an ML model of a learned potential gives amorphous lanthanum aluminum titanium silicon oxide (Al/(La+Al+Ti+Si) = 0.37, Ti/(La+Al+Ti+Si) = 0.1, Si/(La+Al+Ti+Si) = 0.08) a volumetric mass density of 4.69 g/cm³.
an ML model of a learned potential predicts that a-SiScTaON (24.5 at.% Si, 11.3 at.% Sc, 1.9 at.% Ta, 45.5 at.% O and 16.8 at.% N) has a volumetric mass density of 3.22 g/cm³.
an ML model of a learned potential gives amorphous yttrium silicon aluminum oxide (Si/(Y+Si+Al) = 0.35, Al/(Y+Si+Al) = 0.18) a volumetric mass density of 3.89 g/cm³.
an ML model of a learned potential predicts that a-As–Se (17 at.% As and 83 at.% Se) has a volumetric mass density of 4.15 g/cm³.
an ML model of a learned potential predicts that a-SiBaAlYON (16.8 at.% Si, 12.8 at.% Ba, 8 at.% Al, 2.4 at.% Y, 56.5 at.% O and 3.6 at.% N) has a volumetric mass density of 3.72 g/cm³.
an ML model of a learned potential predicts that a-LaSiTaON (22.1 at.% La, 13.7 at.% Si, 4.4 at.% Ta, 36.5 at.% O and 23.3 at.% N) has a volumetric mass density of 5.64 g/cm³.
an ML model of a learned potential predicts that amorphous silicon tantalum lanthanum oxide (Ta/(Si+Ta+La) = 0.23, La/(Si+Ta+La) = 0.12) has a volumetric mass density of 3.86 g/cm³.
an ML model of a learned potential predicts that amorphous lanthanum silicon oxide (Si/(La+Si) = 0.38) has a volumetric mass density of 5.06 g/cm³.
an ML model of a learned potential gives amorphous Al oxynitride with 36% N a volumetric mass density of 2.99 g/cm³.
an ML model of a learned potential predicts that a-Si–As–Te–Se (9 at.% Si, 3 at.% As, 77 at.% Te and 11 at.% Se) has a volumetric mass density of 5.21 g/cm³.
an ML model of a learned potential predicts that amorphous aluminum yttrium silicon scandium oxide (Y/(Al+Y+Si+Sc) = 0.34, Si/(Al+Y+Si+Sc) = 0.22, Sc/(Al+Y+Si+Sc) = 0.08) has a volumetric mass density of 3.72 g/cm³.
an ML model of a learned potential gives a-Ga–As–Te–Se (26 at.% Ga, 30 at.% As, 29 at.% Te and 15 at.% Se) a volumetric mass density of 4.93 g/cm³.
an ML model of a learned potential predicts that a-Ga–Ge–Si–S (10 at.% Ga, 12 at.% Ge, 8 at.% Si and 70 at.% S) has a volumetric mass density of 2.30 g/cm³.
an ML model of a learned potential predicts that amorphous silicon scandium oxide (Sc/(Si+Sc) = 0.17) has a volumetric mass density of 2.35 g/cm³.
an ML model of a learned potential predicts that a-Ga–Ge–S (17 at.% Ga, 50 at.% Ge and 33 at.% S) has a volumetric mass density of 4.13 g/cm³.
an ML model of a learned potential gives amorphous lanthanum silicon titanium oxide (Si/(La+Si+Ti) = 0.26, Ti/(La+Si+Ti) = 0.12) a volumetric mass density of 5.19 g/cm³.
an ML model of a learned potential predicts that amorphous La51Si44Ta5 oxynitride with 14% N has a volumetric mass density of 5.06 g/cm³.
an ML model of a learned potential gives a-Ge–As–Te (6 at.% Ge, 34 at.% As and 60 at.% Te) a volumetric mass density of 5.36 g/cm³.
an ML model of a learned potential gives amorphous Si85In15 oxide a volumetric mass density of 2.54 g/cm³.
an ML model of a learned potential predicts that amorphous Ge49Sb13Se38 has a volumetric mass density of 4.89 g/cm³.
an ML model of a learned potential gives amorphous Ge24S76 a volumetric mass density of 2.27 g/cm³.
an ML model of a learned potential gives a-As–Sb–Te–Se (53 at.% As, 6 at.% Sb, 17 at.% Te and 24 at.% Se) a volumetric mass density of 4.81 g/cm³.
an ML model of a learned potential gives amorphous silicon tantalum titanium oxide (Ta/(Si+Ta+Ti) = 0.21, Ti/(Si+Ta+Ti) = 0.07) a volumetric mass density of 3.24 g/cm³.
an ML model of a learned potential gives a-GeTiON (33.8 at.% Ge, 3.3 at.% Ti, 40.3 at.% O and 22.6 at.% N) a volumetric mass density of 3.89 g/cm³.
an ML model of a learned potential predicts that a-Ga–Ge–Te (13 at.% Ga, 23 at.% Ge and 64 at.% Te) has a volumetric mass density of 5.28 g/cm³.
an ML model of a learned potential predicts that amorphous aluminum silicon strontium oxide (Si/(Al+Si+Sr) = 0.2, Sr/(Al+Si+Sr) = 0.13) has a volumetric mass density of 2.99 g/cm³.
an ML model of a learned potential gives amorphous silicon titanium aluminum oxide (Ti/(Si+Ti+Al) = 0.12, Al/(Si+Ti+Al) = 0.06) a volumetric mass density of 2.26 g/cm³.
an ML model of a learned potential predicts that a-Ge–As–Te (34 at.% Ge, 8 at.% As and 58 at.% Te) has a volumetric mass density of 5.29 g/cm³.
an ML model of a learned potential gives amorphous Ge20Si7As3S54Te16 a volumetric mass density of 2.98 g/cm³.
an ML model of a learned potential gives a-Se–S (54 at.% Se and 46 at.% S) a volumetric mass density of 3.14 g/cm³.
an ML model of a learned potential gives amorphous aluminum silicon yttrium titanium oxide (Si/(Al+Si+Y+Ti) = 0.21, Y/(Al+Si+Y+Ti) = 0.14, Ti/(Al+Si+Y+Ti) = 0.08) a volumetric mass density of 3.18 g/cm³.
an ML model of a learned potential predicts that amorphous Al42Mg20Si19Y19 oxide has a volumetric mass density of 3.32 g/cm³.